ML estimates for possibly hypothetical materials (not simulated directly)

Compound	Symmetry	Functional	Result
Ba2GaSi2	P4/mbm	ML-r2SCAN+rVV10	density 4.7 g/cm³
Sb2SeS2	P21/c	ML-r2SCAN+rVV10 shifted to the HSE06 gap	estimated onset above band gap 0.23 eV